Properties predicted by machine learning for known or invented materials (not first-principles results):

ML-r2SCANh run on CuBa7Sb16O48 (Pm) finished: highest magnetic moment on any atom = 0.8 μ_B
ML-r2SCANh run on V16CuBa7O48 (Pm) finished: highest magnetic moment on any atom = 0.7 μ_B
ML-r2SCAN+U run on FeMgLi2O4 (P2/m) finished: highest magnetic moment on any atom = 3.4 μ_B
ML-r2SCAN run on Mo3Ti2H2O12 (R-3m) finished: highest magnetic moment on any atom = 0.4 μ_B
ML-r2SCAN run on FeGd5EuS10 (Ccce) finished: highest magnetic moment on any atom = 7 μ_B
ML-r2SCAN run on Mo2Ni2LaCa3C4 (Cmm2) finished: highest magnetic moment on any atom = 0.17 μ_B
ML-r2SCAN run on GaCoNi2 (I4/mmm) finished: highest magnetic moment on any atom = 1.8 μ_B
ML-r2SCAN+rVV10 run on MoGaO4 (P21/c) finished: highest magnetic moment on any atom = 0.4 μ_B
ML-r2SCAN+U+rVV10 run on CoNbO7Mo (Cmc21) finished: highest magnetic moment on any atom = 2.8 μ_B
ML-r2SCAN+U run on V7Pb16SiO40 (P-1) finished: highest magnetic moment on any atom = 0.6 μ_B
ML-r2SCAN run on HfNiNa2O4 (P2/m) finished: highest magnetic moment on any atom = 1.7 μ_B
ML-r2SCAN run on AgCoGa4InAl (I4/mmm) finished: highest magnetic moment on any atom = 0.9 μ_B
ML-r2SCAN+U run on Cr2CoRbO8 (P-1) finished: highest magnetic moment on any atom = 2.3 μ_B
ML-r2SCAN run on Mo3InSe6 (Amm2) finished: highest magnetic moment on any atom = 0.21 μ_B
ML-r2SCAN run on BaIr3Sn2 (P6/mmm) finished: highest magnetic moment on any atom = 0.19 μ_B
ML-r2SCAN+U run on ScAl2CrF12 (Cmc21) finished: highest magnetic moment on any atom = 2.4 μ_B